A machine-learned model estimated all of the following values to approximate the stated functional; they are not calculations or measurements. Some random noise has been added.

Our estimated r2SCAN estimate of the best-site segregation energy (interface minus semiconductor interior) for S on the Ge sublattice at the interface of ZrGe2 on Ge(110) (remark: an idealized interface) is about -2.8 eV.
In this work, the total binding energy (energy released on assembling the neutral cluster from isolated neutral defects) for a vacant site bordered by two Mg and one As in substitutional positions in Ge at the estimated HSE06 level is about 4.3 eV.
The estimated HSE06 number for the neutral-state binding energy of the first-neighbour pair formed by the Cl_i defect and an interstitial Sc atom in bulk 2H-MoS2 is 2.0 eV.
As for ZnWO4(010) (wolframite structure) coated with Pd(111), with Cl at a dose of 4.4e14 cm^-2 at the boundary (remark: not checked against measurements), the relaxed interfacial work of separation with estimated r2SCAN comes out at about 0.0 J/m².
Checked the estimated HSE06 binding energy (cost of moving the two defects far apart, all species neutral) for Te substituting for Si in the first coordination shell of H on a host lattice site in Si and got about 3.01 eV.
The estimated r2SCAN value of the segregation energy (energy change on moving the dopant from inside the semiconductor to its most stable interface site) for the CaSi/SiGe(001) interface with the W_i defect (remark: an idealized interface) is about -0.71 eV.
Going by estimated r2SCAN, the separation energy per unit area (after relaxation, impurity kept on the side that minimizes the energy) for the TiN(001)/C40-type TaSi2(10-11) interface after the addition of Al at an areal density of 10.8 nm^-2 (remark: not checked against measurements) should be about 0.8 J/m².
The estimated r2SCAN data give the dopant segregation energy for N on the Si sublattice at the interface between ZrB12 and Si(110) (remark: an idealized interface) as -2.3 eV.
We report the estimated HSE06 interstitial detachment energy (cost of moving the added interstitial far from the cluster, all species neutral) for a cluster of one Be substituted next to a vacancy in germanium after capturing an interstitial S atom as about 4.3 eV.
Note on one Hf atom in an interstitial position at the interface that Si(110) forms with V3Ge (remark: an idealized interface): segregation energy (negative when the best interface site is more stable than a site inside the semiconductor) with estimated r2SCAN is -3.26 eV.
The estimated r2SCAN value of the segregation energy (dopant energy at the best interface site minus that inside the semiconductor) for the ScPt3 (relaxed from COD 1523300)/Si(001) interface with Hf at an interstitial site (remark: an idealized interface) is about -2.77 eV.
[estimated r2SCAN] The relaxed interfacial work of separation for La2SiO5(-101) (X1 oxyorthosilicate structure) coated with Re(0001), with 1.2e15 atoms/cm² of B at the boundary (remark: not checked against measurements) is 1.0 J/m².
For Mo substituting for La directly beside Bi on the O sublattice in rhombohedral LaAlO3, the complex binding energy (sum of the two neutral formation energies minus that of the neutral pair) at the estimated HSE06 level of theory is 4.33 eV.
In the case of one Ni atom in an interstitial position taken up by an empty Al lattice site in AlN (P63mc) (remark: all defects neutral), the pair binding energy from estimated HSE06 is 8.68 eV.
